Estimates, from a fitted model

# ML-estimated energy gap [electron volts]; ML-estimated Young modulus [GPa]
Cs1.84Rb0.16LiTlCl6 | 3.43 22
LiIn0.46Ga0.54Te2 | 1.82 32
Cs2AgBiI0.6Br5.4 | 2.22 23
Pb0.4Ca0.3Sr0.06Ba0.24MoO4 | 3.50 75
CsPd2CuS4 | 1.03 41
Sr2Tl0.95K0.05CuO5.24 | 1.40 110
RbYbSe0.8S1.2 | 2.39 61
Cu2Zn0.6Cd0.4GeS4 | 2.06 80
P4/nmm LaS0.2SbSe1.8O | 0.91 66
AgKPb2Se4 | 0.87 38
BaO8P2Se | 5.22 60
B6Cu10O51Si16 | 3.77 140
Li0.9Na0.1Br | 7.21 37
Zn0.93Cd0.07S | 3.46 80
Sr2LuNbTe6 | 0.48 51
As2MgSn | 1.11 60
KV2I2.9N0.1O13 | 2.31 51
SmNb2BO8 | 4.17 150
F6SnTl4 | 3.49 23
Ba2CoO6Ta | 2.09 230
Ba2GaS5Y | 3.12 68
La1.23Ti0.77O2.28Br0.66 | 1.18 110
Al2GeS6Sn | 2.25 44
C2/m In1.85Ga0.15O3 | 3.44 170